Estimated by a model fitted to DFT

We ran estimated hybrid DFT (HSE06) on substitutional silver on the aluminum site next to substitutional rhenium on the lanthanum site in rhombohedral lanthanum aluminate (remark: shallow levels aren't counted) and found that its (−2/−3) defect level above the top of the valence band is 4.67 eV.
We ran ML-estimated hybrid DFT (HSE06) on substitutional copper on the gallium site next to substitutional magnesium on the gallium site in wurtzite gallium nitride (remark: shallow levels aren't counted) and found that its (0/−1) defect level above the top of the valence band is 0.38 eV.
When substitutional hafnium on the aluminum site next to substitutional niobium on the aluminum site in α-alumina (#167) is calculated with ML-hybrid DFT (HSE06) (remark: shallow levels aren't counted), the (−2/−3) defect level above the top of the valence band is 7.99 eV.
When Bi on Ge's site next to Te on Ge's site in diamond-cubic Ge (Fd-3m) is calculated with ML-predicted hybrid DFT (HSE06) (remark: shallow levels aren't counted), the (+3/+1) defect level above the top of the valence band is 0.24 eV.
We ran ML-predicted hybrid DFT (HSE06) on substitutional lithium on the aluminum site next to substitutional lutetium on the aluminum site in wurtzite aluminum nitride (#186) (remark: shallow levels aren't counted) and found that its (−1/−2) defect level above the top of the valence band is 1.87 eV.
When substitutional zinc on the silicon site next to hydrogen at an interstitial site in beta-silicon nitride (#176) is calculated with ML-hybrid DFT (HSE06) (remark: shallow levels aren't counted), the (0/−1) defect level above the top of the valence band is 0.68 eV.
When a gallium antisite on the arsenic site next to substitutional magnesium on the gallium site in zinc-blende gallium arsenide is calculated with surrogate hybrid DFT (HSE06) (remark: shallow levels aren't counted), the (0/−1) defect level above the top of the valence band is 0.54 eV.
When Ge on Si's site next to interstitial Fe in 4H-SiC (P63mc) is calculated with estimated hybrid DFT (HSE06) (remark: shallow levels aren't counted), the (+2/+1) defect level above the top of the valence band is 0.36 eV.
When substitutional calcium on the tin site next to substitutional zinc on the tin site in rutile tin dioxide is calculated with ML-hybrid DFT (HSE06) (remark: shallow levels aren't counted), the (0/−1) defect level above the top of the valence band is 1.05 eV.
We ran ML-predicted hybrid DFT (HSE06) on substitutional scandium on the calcium site next to the fluorine self-interstitial in fluorite calcium fluoride (remark: shallow levels aren't counted) and found that its (0/−1) defect level above the top of the valence band is 8.54 eV.
We ran surrogate hybrid DFT (HSE06) on Ba on Zr's site next to W on Zr's site in monoclinic ZrO2 (P21/c) (remark: shallow levels aren't counted) and found that its (+2/0) defect level above the top of the valence band is 1.11 eV.
When S on O's site next to interstitial Cr in monoclinic HfO2 (P21/c) is calculated with ML-predicted hybrid DFT (HSE06) (remark: shallow levels aren't counted), the (+1/0) defect level above the top of the valence band is 3.65 eV.